Estimates, from a fitted model

# ML-estimated volume per atom [Å³]; ML-estimated coefficient of thermal conductivity [W/(m K)]; ML-estimated melting point [kelvins]
CsScMo2O8 18.84 2.3 1452
K2GeH6 14.04 1.9 596
Rb4Hf3Te16 35.9 0.70 1049
Yb5Cu3 26.6 14 804
ZnPNi 13.51 22 1186
Te4P2SeO2F12 18.15 0.9 491
CsNaMoO4 19.20 1.4 1090
Mg0.4Zn0.6Fe2O4 10.60 6.6 1694
Na2Ti6GeFeN6O2 11.26 6.1 1813
Al2H8AsO3F 11.41 2.3 557
H5C6BrF2 11.92 2.0 402
Rb6Te7S5O39 14.96 2.0 1017
CrSb4Cl3N3 21.1 1.8 856
CuGd2Ge3O10 13.33 3.1 1659
Gd0.6Cr0.4B2 10.50 13 2389
Zr54Ru17 20.5 6.7 1643